Formula	Space group	Functional	Estimated spin-orbit-corrected direct band-gap energy [eV]
lithium calcium europium chloride (Li₂CaEuCl₆)	R3, rhombohedral	ML-HSE06 hybrid DFT	3.64
calcium tantalum oxide (Ca₄Ta₂O₉)	P4₃, tetragonal	ML-HSE06 hybrid DFT	5.65
Pt3As2S8	P-3m1	ML-HSE06 hybrid DFT	2.17
mercury gold chloride (HgAuCl₄)	P1̄, triclinic	ML-r²SCAN+rVV10	1.22
EuLa₂S₅O₁₄	C2/c, monoclinic	ML-HSE06 hybrid DFT	2.73
strontium copper nitride (SrCuN)	Pnma, orthorhombic	ML-HSE06 hybrid DFT	1.08
HfV2O7	R-3m	ML-r2SCAN meta-GGA	3.05
AlCdSbO₅	C2/c, monoclinic	ML-r2SCAN meta-GGA	2.73
cesium tin hydride (Cs₂SnH₆)	Fm3̄m, cubic	ML-r2SCAN meta-GGA	2.44
WMo3Se8	P-6m2	ML-r²SCAN+rVV10	1.07
francium sodium cadmium selenide (FrNaCdSe₂)	I4̄m2, tetragonal	ML-HSE06 hybrid DFT	2.00
Cs2CaTa6Cl18	R-3	ML-HSE06 hybrid DFT	1.88